crystal	space group	method	static dielectric constant κ
PbPd₃O₈	Pm, No. 6	ML-DFT-r2SCAN	14.7
Ba3ReS5	P-1	ML-r²SCAN0	13.7
MgCl₂	I-43m, No. 217	ML-PBE0	4.64
YGaS₃	Ama2, No. 40	ML-r²SCAN and r²SCAN+rVV10	9.2
MgAs₂S₄	C2/m, No. 12	ML-r²SCAN and r²SCAN+rVV10	20.3
Na₃Ga₅Po₆S₃	Pba2, No. 32	ML-DFT-r2SCAN	12.6
CaGa₂N₂	Fmmm, No. 69	ML-DFT-r2SCAN	16.3
BaCaO2	I41/amd	ML-r²SCAN, with HSE06's ε∞	36.0
LiCrS₂	R-3m, No. 166	ML-r²SCAN and HSE06	14.0
Al₂SeF₄	Cmmm, No. 65	ML-DFT-r2SCAN	7.3
LiSm2NbO6	P21/c	ML-r²SCAN and HSE06	26.4
AgCNH₂O₂	I-42d, No. 122	ML-DFT-r2SCAN	6.7
Pb₂(SO₄)F₂	C2/c, No. 15	ML-DFT-r2SCAN	30.4
SbGaP₂S₆	P1, No. 1	ML-r²SCAN and r²SCAN+rVV10	14.8
Sr₂VBr₆	C2/m, No. 12	ML-r²SCAN+U+rVV10 and HSE06	5.89
Mg₂AlNbN₄	Pc, No. 7	ML-DFT-r2SCAN	9.9
La(CN2)F	P21/m	ML-DFT-r2SCAN	14.3
RbRaBr₃	Pnma, No. 62	ML-r²SCAN and r²SCAN+rVV10	6.6
BaCoB₂O₅	P2₁/c, No. 14	ML-r²SCAN+U and HSE06	8.4
Ca₇(CN₂)₃F₈	C2/m, No. 12	ML-r²SCANh	7.5
LiSr₄BiTe₃	P4/nmm, No. 129	ML-r²SCAN and r²SCAN+rVV10	12.4
MnZrSiO5	P-1	ML-r²SCAN+U, with HSE06's ε∞	20.1
Ba₂SCl₆	Fm-3m, No. 225	ML-r²SCAN and r²SCAN+rVV10	9.6
NdGaO₃	Pnma, No. 62	ML-DFT-r2SCAN	20.3
La₃SbO₃	C2/m, No. 12	ML-DFT-r2SCAN	27.0
ScGaP₂	P-4m2, No. 115	ML-B3LYP	11.9
NaGe₃TaO₉	P-6c2, No. 188	ML-DFT-r2SCAN	9.3
Tl₂GeO₃	Cmc2₁, No. 36	ML-r²SCANh	16.4
ordered Ba₀.₅Ca₁.₅ZnSbN	P2₁/m, No. 11	ML-r²SCAN and r²SCAN+rVV10	18.6
GaCuGe₂Te₄S	C2/c, No. 15	ML-PBEsol+U	16.1
Mg₂TaNbNiO₈	P1, No. 1	ML-r²SCAN, with HSE06's ε∞	20.8
KCuZrSeS₂	Cmcm, No. 63	ML-r²SCAN and r²SCAN+rVV10	44.1